ML estimates (not first-principles results)

## a-C0.71H0.29 (mass density 2.528 g cm⁻³)
ML-r2SCAN+rVV10 results
remark: a learned potential made the glass
formation energy: 0.35 eV/atom